ML estimates for known or invented materials:

1. ScBe/silica stack: ML-r2SCAN (remark: a learned potential made the glass) unrelaxed W_ad 3.34 J/m2
2. largely disordered CrHf on amorphous ZrO2: ML-r2SCAN (remark: a learned potential made the glass) unrelaxed W_ad 4.62 J/m2